# Machine-learning estimates for materials that may not exist (not calculations)

## monolayer SnO on TaSe2
ML-r²SCAN+rVV10 results
rigid work of separation: 0.25 J m-2

## Mg14BeP [P4/mmm]
ML-r2SCAN meta-GGA results
bulk modulus K: 42.3 GPa

## SrMgSe2 [R3m]
ML-r2SCAN meta-GGA results
formation energy per atom: -1.81 eV/atom

## Al0.75In0.25As/Ga0.875In0.125As interface, strained to InP (001)
ML-HSE06 + SOC results
remark: this method failed a lab check
ΔE_v (In0.25Al0.75As relative to In0.125Ga0.875As): -0.47 eV

## Rb2SbB3O8 [P21/c]
ML-r2SCAN meta-GGA results
G: 25.5 GPa

## ordered Cs0.75Rb0.25Au [Pm-3m]
ML-r2SCAN meta-GGA results
predicted VBM–CBM gap: 1.18 eV

## CdTe/Cd0.8125Zn0.1875Te interface, strained to CdTe (110)
ML-HSE06 + SOC results
remark: this method failed a lab check
ΔE_c (Zn0.1875Cd0.8125Te relative to CdTe): -0.01 eV

## Ag8ScAl7O16 [P1]
ML-r2SCAN meta-GGA results
ε_s: 9.3

## rock salt dipotassium disulfide (210)
ML-DFT (PBEsol) results
E_surf: 0.21 J m-2

## NaCd2ScF8 [Cmmm]
ML-r²SCAN+U results
formation energy per atom: -3.18 eV/atom

## AcMnNi4 [Cmmm]
ML-r2SCAN meta-GGA results
formation energy per atom: -0.20 eV/atom

## Ba0.5Sr0.5ZrO3/PbTiO3 on SrTiO3(001)
an ML model of a dielectric-dependent hybrid + SOC results
remark: this method failed a lab check
ΔE_c (PbTiO3 relative to Ba0.5Sr0.5ZrO3): -1.63 eV

## SrLaAu10 [Pmmm]
ML-r2SCAN meta-GGA results
bulk modulus K: 108 GPa

## HoMn11 [Pm-3m]
ML-r²SCAN, quasi-harmonic to first order results
mean linear thermal expansion coefficient at 300 K from r2SCAN: 14.9 ppm/°C

## BTeSe3 (1-10) [P-1]
ML-r²SCAN+rVV10 results
ionization energy: 5.21 eV

## Mg2OsH6 [P6_3]
ML-r2SCAN meta-GGA results
predicted VBM–CBM gap: 3.69 eV